Estimates for ideal, clean interfaces

compound & theory & remark & result \\
\hline
P63/mmc V2AlC(0001) on Fm-3m Pb(111) & ML-estimated r2SCAN+rVV10 & - & interface separation energy 2.75 J/m^2 \\
hexagonal ScB2(0001)/1T-PtTe2(0001) interface & ML-estimated r2SCAN+rVV10 & - & interface separation energy 2.02 J/m^2 \\
orthorhombic V3B4(110)/monoclinic Co2Al9(001) interface & ML-estimated r2SCAN+rVV10 & - & interface separation energy 3.73 J/m^2 \\
orthorhombic Ir2Si(001)/cubic CaS(100) interface & ML-estimated r2SCAN+rVV10 & this method failed a lab check: work of separation & interface separation energy 1.37 J/m^2 \\
Al(111) on top of Mo2N(001) & ML-estimated r2SCAN+rVV10 & this method has passed no lab check, and failed one on pairs that react & work of interfacial separation per unit area 2.92 J/m^2 \\
Ca(001) on top of 4H-type SiC(11−20) & ML-estimated r2SCAN+rVV10 & this method failed its lab check & work of interfacial separation per unit area 2.32 J/m^2 \\
Pbam PbZrO3(001) on I-42d ZnSnAs2(100) & ML-estimated r2SCAN+rVV10 & - & interface separation energy 1.12 J/m^2 \\
rhombohedral CaMgC2O6(10-11)/trigonal GaPO4(10-10) interface & ML-estimated r2SCAN+rVV10 & - & interface separation energy 1.23 J/m^2 \\